1. amorphous zirconium hafnium oxynitride (Hf/(Zr+Hf) = 0.5, N/(N+O) = 0.1): ML-r2SCAN (remark: a learned potential made the glass) static dielectric constant 22.9
2. amorphous Si0.56Hf0.44O2: ML-r2SCAN (remark: a learned potential made the glass) static dielectric constant 8.2
3. amorphous Ag0.61Si0.39: ML-r2SCAN (remark: a learned potential made the glass) static dielectric constant 18.8
4. amorphous aluminum boron oxynitride (B/(Al+B) = 0.3, N/(N+O) = 0.79): ML-r2SCAN (remark: a learned potential made the glass) static dielectric constant 9.1
5. amorphous Sn0.44In0.28Si0.19B0.09O1.81: ML-r2SCAN (remark: a learned potential made the glass) static dielectric constant 12.0
6. amorphous Al0.6Si0.22Ge0.18O1.7: ML-r2SCAN (remark: a learned potential made the glass) static dielectric constant 7.31
7. amorphous Hf0.41Ta0.22Ge0.19La0.18O2.02: ML-r2SCAN (remark: a learned potential made the glass) static dielectric constant 17.3
8. amorphous silicon-boron-carbon-hydrogen (13 at.% Si, 42 at.% B, 24 at.% C and 21 at.% H, density 1.914 g/cm³): ML-r2SCAN (remark: a learned potential made the glass) static dielectric constant 9.6
9. amorphous aluminum germanium oxynitride (Ge/(Al+Ge) = 0.16, N/(N+O) = 0.2): ML-r2SCAN (remark: a learned potential made the glass) static dielectric constant 9.3
10. amorphous Al0.62Ta0.38O1.88: ML-r2SCAN (remark: a learned potential made the glass) static dielectric constant 11.7
11. amorphous silicon zirconium oxynitride (Zr/(Si+Zr) = 0.29, N/(N+O) = 0.45): ML-r2SCAN (remark: a learned potential made the glass) static dielectric constant 10.7
12. glassy Si37Se33S30: ML-r2SCAN (remark: a learned potential made the glass) static dielectric constant 5.49
13. amorphous C-B-N-Si (30 at.% B, 20 at.% N and 15 at.% Si, balance C, density 2.535 g/cm³): ML-r2SCAN (remark: a learned potential made the glass) static dielectric constant 10.7
14. amorphous Ta0.58B0.2Si0.18Ge0.04O2.19: ML-r2SCAN (remark: a learned potential made the glass) static dielectric constant 11.2
15. amorphous Hf58Si22Sr20 oxide: ML-r2SCAN (remark: a learned potential made the glass) static dielectric constant 13.4
16. amorphous Mo84Ca16 oxynitride with 20% N: ML-r2SCAN (remark: a learned potential made the glass) static dielectric constant 16.2
17. amorphous gallium indium oxide (In/(Ga+In) = 0.4): ML-r2SCAN (remark: a learned potential made the glass) static dielectric constant 13.4
18. amorphous silicon zirconium oxynitride (Zr/(Si+Zr) = 0.05, N/(N+O) = 0.14): ML-r2SCAN (remark: a learned potential made the glass) static dielectric constant 4.75
19. amorphous Se0.45Ag0.21S0.19Ge0.15: ML-r2SCAN (remark: a learned potential made the glass) static dielectric constant 14.8
20. amorphous Hf62Ti38 oxynitride with 60% N: ML-r2SCAN (remark: a learned potential made the glass) static dielectric constant 29.1
21. amorphous Ti0.45Nb0.33La0.22O2.06: ML-r2SCAN (remark: a learned potential made the glass) static dielectric constant 26.9
22. amorphous Si42As11Te47: ML-r2SCAN (remark: a learned potential made the glass) static dielectric constant 12.0
23. amorphous Si73Y27 oxide: ML-r2SCAN (remark: a learned potential made the glass) static dielectric constant 7.06
24. amorphous Ge0.82Ba0.18O1.82: ML-r2SCAN (remark: a learned potential made the glass) static dielectric constant 8.6